Estimates, from a fitted model

# ML-estimated band gap [electronvolts]; ML-estimated highest zone-center phonon frequency [cm-1]; ML-estimated Debye temperature [K]
CeCs2Se2O7 | 3.14 840 228
Li3Fe2VO6 | 1.21 690 535
AlN0.9As0.1 | 4.71 760 822
Na2CdSi2S5.96Se0.04 | 3.24 580 253
Sr2NaFeO6 | 1.12 720 389
BaH2Br2O | 5.91 2000 187
Na3Y3P2O9 | 5.98 930 452
Lu3GaO6 | 5.34 690 404
Cd0.2In2.4Cu0.02Ag0.38Te4 | 0.69 190 161
Ga5H9Br9N5 | 4.41 2200 193
Y0.75Dy0.25VO4 | 3.63 900 452
YZn3P3 | 0.81 340 378
Ba0.15Sr0.85CuO2 | 1.26 570 403
KAlHfO4 | 5.97 890 430
Ba2Os2O7 | 0.20 710 320
LiV2P3O13 | 2.36 1300 492
Gd0.05Y0.95H3O3 | 5.75 3500 461
Ba3NbBS7 | 2.24 850 228
Sr3Hf2CeO9 | 4.00 760 431
K1.9Cs0.1HgSe2 | 2.34 210 149
Ce6FeAs2O13 | 2.38 720 356
Na4Ca3As4O15 | 5.00 900 417
As1.5Sb0.5Te3 | 0.55 200 172
Si4N | 0.95 720 580
Pr4Gd3Al9O24 | 6.41 810 597
Ag2LaInSe4 | 1.30 220 182
Na1.4Ag0.6SiO3 | 3.93 1000 409
Ba6HfAl2Se11 | 2.31 380 197
P63/m La3Te(ClO2)3 | 4.10 690 324
V2CuW2O8 | 0.62 790 442
Cs1.7Rb0.3SeO4 | 5.28 900 192
Amm2 Cd4S3O4 | 2.47 710 251